Learned estimates of DFT results for possibly hypothetical materials (not simulated directly)

| compound | method | remark | work of separation [J/m²] |
|---|---|---|---|
| NiSi2(110)/LiCl(100) interface | ML-r2SCAN+rVV10 | this method failed a lab check | 0.26 |
| PrMg(110)/hexagonal MoS2(0001) interface | ML-r2SCAN+rVV10 | this method failed a lab check | 1.14 |
| RbDyS2(10-14)/ZnSnO3(11-20) interface, coincidence cell 2 | ML-r2SCAN+rVV10 | this method failed a lab check | 1.06 |
| GaSb(110)/GdAlO3(110) interface | ML-r2SCAN+rVV10 | this method failed a lab check | 0.66 |
| Pnma GeSe(100) on C2/m HgCdO2(100) | ML-r2SCAN+rVV10 | this method failed a lab check | 0.58 |
| TiC(100)/ZnO(10-10) interface | ML-r2SCAN+rVV10 | this method failed a lab check | 1.42 |
| PdSb2(110)/CaS(100) interface | ML-r2SCAN+rVV10 | this method failed a lab check | 0.51 |
| Ni2Si(100)/NbSe2(0001) interface | ML-r2SCAN+rVV10 | this method failed a lab check | 1.68 |
| CaO(100)/KLaTe2(0001) interface | ML-r2SCAN+rVV10 | this method failed a lab check | 0.28 |
| NdZn(110)/HfSiO4(101) interface | ML-r2SCAN+rVV10 | this method failed a lab check | 1.84 |
| Na2O(111)/WS2(0001) interface | ML-r2SCAN+rVV10 | this method failed a lab check | 0.34 |
| MnF2(110)/HoS(100) interface | ML-r2SCAN+rVV10 | this method failed a lab check | 1.33 |